Estimated by a model fitted to DFT

| crystal | method | remark | work of separation [J/m²] |
|---|---|---|---|
| Pt(111) on B-ended MgB2(0001) (aluminium diboride structure) | ML-predicted r2SCAN+rVV10 | this method has passed no lab check, and failed one on pairs that react | 4.28 |
| Ta2Si(101) [I4/mcm] grown on V3Sb(100) [Pm-3n] | ML-predicted r2SCAN+rVV10 | - | 4.51 |